At the ML-r²SCAN+U level, KCuBr3 (space group P21/c, monoclinic) shows a highest spin moment in any atom-centred sphere of 0.59 μ_B. According to ML-r2SCAN, Ti4VZn3 (space group P4/mmm, tetragonal) has a product of bulk resistivity and mean free path (ρ_0λ) along the optimal axis of 23.5 ×10⁻¹⁶ Ω m². According to ML-r2SCAN, SrLaGa4Ge4 (space group P4/mmm) has a v_t of 1.76 km/s. At the ML-r²SCAN+rVV10 level, C12H16B2Fe (space group P21/c, monoclinic) shows an energy separation to the next conduction band of 0.00 eV. According to ML-r2SCAN, Al3CuSi2H3Ru3 (space group P42/mmc) has a bare intraband plasma frequency ħω_p of 4.23 eV. At the ML-r²SCAN+rVV10 level, Fr3AcBi2O6 (space group P-3m1, trigonal) shows a m*_h,∥c of 1.94 m_0. According to ML-r²SCAN+rVV10, MnPd(110)/Ir3Ge7(110) has a work function of MnPd minus that of Ir3Ge7 of -0.49 eV. At the ML-r2SCAN level, Lu4Sc2B9 (space group P4122, tetragonal) shows a zero-point vibrational energy (ZPVE) of 76 meV/atom. At the ML-r²SCAN+rVV10 shifted to the HSE06 gap level, DyBr2Cl (space group C2/m) shows an ideal PCE at 0.5 μm absorber thickness (direct transitions only) of 0.0 %. At the ML-r2SCAN level, Mn5Co3PtRh (space group P4/mmm, tetragonal) shows a saturation magnetization of 2.073 T. At the ML-r2SCAN level, La30Co3Sn10Rh2 (space group Amm2, orthorhombic) shows a light transmittance τ_v of a 10 nm layer of 24.9 %. According to ML-r2SCAN, Cu9SnSb2 (space group C2/m, monoclinic) has an ε_2^inter(1 eV) of 31.8. At the ML-r2SCAN level, Na3OCl (space group Pm-3m, cubic) shows a r²SCAN energy gap without spin-orbit interaction of 2.58 eV. At the ML-r²SCAN and HSE06 level, Sr3V6Cu8Ag6O28 (space group I-4, tetragonal) shows an integrated intensity of the strongest infrared absorption band of 6802 km/mol. According to ML-r²SCAN+rVV10 with HSE06 band edges, TaO2(100) deposited on NaF(100), fit 2 (remark: this method failed a lab check) has a hole barrier height of 5.94 eV. According to ML-r2SCAN, CaSr3Pd4 (space group P4/mmm, tetragonal) has a position of the lowest plasmon resonance of 8.5 eV.